amorphous Zr81Ge13Te6 oxide | ML-r²SCAN+rVV10 (remark: a learned potential made the glass) | formation energy: -3.26 eV atom⁻¹
BaAuGeCl<sub>7</sub> (space group Cmme, #67) | ML-r²SCAN | formation energy: -1.46 eV atom⁻¹
AgCuZnSnTe4 (space group I-4), Br on Te's site, in the growth that favours it most | ML-r²SCAN+rVV10 with HSE06 band edges (remark: further charges may be stable) | defect formation energy at mid-gap: 0.95 eV
HgBe2Te3 (space group I-4m2), interstitial H | an ML model of the study of a defect (r²SCAN+rVV10, against HSE06's band edges) (remark: further charges may be stable) | defect formation enthalpy at mid-gap E<sub>F</sub> under the growth conditions most favourable to the defect: 1.66 eV
non-crystalline La<sub>0.34</sub>Al<sub>0.31</sub>Nb<sub>0.26</sub>Si<sub>0.09</sub>O<sub>1.805</sub> | ML-r²SCAN (remark: a learned potential made the glass) | ε(0): 16.9
YPdOW (space group P4/nmm, #129) | ML-r²SCAN (remark: without LO-TO splitting) | top zone-centre optical mode: 473 cm-1
Al (space group P6<sub>3</sub>/mmc, #194), isolated Bi solute atom | ML-r²SCAN | ΔH<sub>sol</sub> (elemental solute reference): 1.82 eV
junction between SiGe (28.125% Ge) and SiSn (6.25% Sn) (substrate: Ge(110)) | ML-HSE06 with spin–orbit coupling (remark: this method failed a lab check) | valence-band offset (Si<sub>0.71875</sub>Ge<sub>0.28125</sub> minus Si<sub>0.9375</sub>Sn<sub>0.0625</sub>): 0.06 eV
Pnma SrTa<sub>2</sub>O<sub>6</sub> (100) covered by Imma BaAg<sub>2</sub> (011) | ML-r²SCAN+rVV10 (remark: this method failed a lab check) | work of interfacial separation: 0.91 J/m^2
CoRh<sub>2</sub>Zn (space group Fm-3m, #225) | ML-r²SCAN | plasma frequency: 5.51 eV
F in the Pt matrix (T = 650 K) | ML-r²SCAN | Gibbs free energy of grain boundary segregation: -0.62 eV
HfMoAs<sub>4</sub> (space group Cm, #8) | ML-r²SCAN | plasma frequency: 0.87 eV
SrCuF<sub>6</sub> (space group C2/m, #12) | ML-HSE06 | estimated VBM–CBM gap: 1.70 eV
amorphous SiO<sub>2</sub>/HfO<sub>2</sub> with a mixed-oxide dipole layer (75% Ba, 25% Sn) | ML-r²SCAN (remark: a learned potential made the glass; this method failed a lab check; the HfO2 is largely crystalline) | ΔVt: -1.099 V
Rh<sub>2</sub>CF<sub>2</sub> (space group R-3m, #166) | ML-HSE06 | estimated VBM–CBM gap: 0.22 eV
C16H8Cl2N2O2S2 (space group P-1) | ML-r²SCAN+rVV10 | effective mass of a hole (m*<sub>h</sub>): 5.7 m_0
TmBO<sub>3</sub> (space group C2/c, #15) | ML-r²SCAN, quasi-harmonic to first order | r²SCAN orientation-averaged coefficient of linear thermal expansion at 300 K: 6.5 ppm/K
monolayer TiS3 on Re(0001) | ML-r²SCAN+rVV10 with HSE06 band edges (remark: this method failed a lab check) | Φ<sub>Bn</sub>: 0.02 eV
HfN (100)/ML SnO | ML-r²SCAN+rVV10 | work of separation without relaxation: 1.18 J/m^2
junction between InAlP (50% In) and CdMgS (18.75% Cd) (substrate: GaAs(001)) | ML-HSE06 with spin–orbit coupling (remark: this method failed a lab check) | conduction-band offset (Cd<sub>0.1875</sub>Mg<sub>0.8125</sub>S minus In<sub>0.5</sub>Al<sub>0.5</sub>P): 0.05 eV
Bi in the Cu matrix (T = 900 K) | ML-r²SCAN | Gibbs free energy of grain boundary segregation: -1.00 eV
Sr<sub>5</sub>OsPt<sub>2</sub>O<sub>10</sub> (space group Ccce, #68), Vac<sub>O</sub> migration, path: the easiest | ML-r²SCAN on a learned potential's paths | E<sub>m</sub>: 1.44 eV
C (space group P6<sub>3</sub>/mmc, #194), dilute Se<sub>C</sub> center | ML-r²SCAN+rVV10 | ΔH<sub>sol</sub> (elemental solute reference): 3.70 eV
MgCd2O3 (space group P-3m1) | ML-HSE06 (remark: without LO-TO splitting) | top zone-centre optical mode: 537 cm-1
Sn4Sb2Te9 (space group P21/c) | ML-r²SCAN+rVV10 | bulk modulus K: 25.8 GPa
non-crystalline Si<sub>0.73</sub>Mg<sub>0.19</sub>Zr<sub>0.08</sub>O<sub>1.81</sub> | ML-r²SCAN+rVV10 (remark: a learned potential made the glass) | Young's modulus: 75 GPa
Mn<sub>4</sub>NS<sub>2</sub> (space group Cmmm, #65) | ML-r²SCAN | formation energy: -0.72 eV atom⁻¹
Cmc2<sub>1</sub> Ca<sub>3</sub>Ti<sub>2</sub>O<sub>7</sub> (100)/P4<sub>2</sub>/nmc ZrO<sub>2</sub> (101), fit 3 | ML-r²SCAN+rVV10 with HSE06 band edges | valence-band offset (Ca<sub>3</sub>Ti<sub>2</sub>O<sub>7</sub> minus ZrO<sub>2</sub>): 0.42 eV
BaSn<sub>4</sub>Bi (space group Immm, #71) | ML-r²SCAN | modulus of rigidity: 15.4 GPa
junction between β-AlIn<sub>0.5</sub>Ga<sub>0.5</sub>O<sub>3</sub> and β-Al<sub>1.25</sub>In<sub>0.5</sub>Ga<sub>0.25</sub>O<sub>3</sub> (substrate: β-Al<sub>0.75</sub>Ga<sub>1.25</sub>O<sub>3</sub>(001)) | an ML model of a dielectric-dependent hybrid with spin–orbit coupling (remark: this method failed a lab check) | conduction-band offset (β-Al<sub>1.25</sub>In<sub>0.5</sub>Ga<sub>0.25</sub>O<sub>3</sub> minus β-AlIn<sub>0.5</sub>Ga<sub>0.5</sub>O<sub>3</sub>): 0.34 eV
Pd (111)/ML PdSe<sub>2</sub> | ML-r²SCAN+rVV10 with HSE06 band edges (remark: this method failed a lab check) | Φ<sub>Bn</sub>: 1.03 eV
HfPt (space group P4/mmm, #123), Vac<sub>Hf</sub> migration, path: the easiest | ML-r²SCAN on a learned potential's paths | E<sub>m</sub>: 1.18 eV